{"formula": "NaBiS2 (sodium bismuth sulfide)", "sg": "R-3m, #166", "xc": "ML-r2SCAN", "shear modulus [GPa]": 27.5}